Machine-learning estimates, not calculations

monoclinic HfO2 [P21/c], B on Hf's site next to interstitial Na / surrogate DFT-HSE06 (remark: shallow levels aren't counted) / transition level above valence band (0/-1): 4.87 eV
3C-CSi [F-43m, no. 216], diffusion of C-site Ca via C vacancies, +2 charge state / ML-DFT-HSE06 / migration barrier: 5.59 eV